Estimated by a model fitted to DFT

Within ML-HSE06 hybrid DFT, interstitial H next to interstitial Li in monoclinic HfO2 (space group P21/c) is found to have a complex binding energy (positive if bound) for (H<sub>i</sub>–Li<sub>i</sub>)[0] formed from H<sub>i</sub>[-1] + Li<sub>i</sub>[+1] of 0.6 eV.

Within ML-HSE06 hybrid DFT, Sc on Ga's site next to Zr on Ga's site in wurtzite GaN (space group P63mc) is found to have a complex binding energy (positive if bound) for (Sc<sub>Ga</sub>–Zr<sub>Ga</sub>)[+1] formed from Sc<sub>Ga</sub>[0] + Zr<sub>Ga</sub>[+1] of 0.09 eV.

A carbon–silver defect pair (C<sub>Si</sub>–Ag<sub>C</sub>) in 3C-SiC was studied in estimated HSE06 hybrid DFT, where its complex binding energy (positive if bound) for (Ag<sub>C</sub>–C<sub>Si</sub>)[+1] formed from Ag<sub>C</sub>[+1] + C<sub>Si</sub>[0] equals 2.42 eV.